1. intermetallic Pd₂Ag₂Au₃ (Cmmm, orthorhombic): ML-r²SCAN rms Fermi velocity 9.4 ×10⁵ m/s
2. intermetallic TiNbZn (C2/m, monoclinic): ML-r²SCAN rms Fermi velocity 3.58 ×10⁵ m/s